ML estimates for known or invented materials (not calculations)

Compound  Symmetry  Case  Method  Remark  Result
La0.5Y0.5Ga0.5Lu0.5O3/Ca0.5Pb0.5Sn0.5Ti0.5O3 on PbSnO3(001)  -  -  an ML model of a dielectric-dependent hybrid + spin-orbit coupling  this method failed a lab check  hole barrier from the first layer into the second -0.75 eV
AuNi₂Si₃(101̄0) slab  P6/mmm  -  ML-DFT-r2SCAN  -  surface energy 1.16 J/m2
Rb2NaBiSe4  I-42m  (114) surface  ML-r2SCAN+rVV10  -  ionization potential 4.80 eV
melt-quenched amorphous Al₀.₅₉Mg₀.₁₉Si₀.₁₉Ti₀.₀₃O₁.₅₁₅  -  -  ML-DFT-HSE06  a learned potential made the glass  predicted gap with tail states 4.82 eV
Bi₆GaO₁₂(011̄5) slab  R3̄  -  ML-DFT-r2SCAN  -  work function 5.38 eV
LaHfSn₄GeNbO₁₆(010) slab  P2₁  -  ML-DFT-r2SCAN  -  surface energy 1.24 J/m2
germanium monosulfide (GeS)  Cmcm  (001) surface, from the bulk band edges  ML-r2SCAN+rVV10  -  ionization potential 4.92 eV
InGaAs (In content 75%)/GaSb heterojunction on Al₀.₃₁₂₅Ga₀.₆₈₇₅Sb(001)  -  -  ML-HSE06 + spin-orbit coupling  this method failed a lab check  electron barrier from the first layer into the second 0.87 eV
Sr₃OBr₄(112) slab  I4/mmm  -  ML-r2SCAN+rVV10  -  ionization potential 5.62 eV
YNi3 on InAlAs2(001)  -  -  ML-r2SCAN with HSE06 band edges  this method failed a lab check  electron barrier 0.20 eV
Cc Cu2SnS3(010) on P-3m1 Pr2O3(0001), fit 2  -  -  ML-r2SCAN+rVV10 with HSE06 band edges  4f levels left out  valence offset (film less substrate) 2.03 eV
Zn0.875Cd0.125Se0.6875Te0.3125/Zn0.375Cd0.5Mg0.125S on In0.5Ga0.5As(001)  -  -  ML-HSE06 + spin-orbit coupling  this method failed a lab check  electron barrier from the first layer into the second -0.24 eV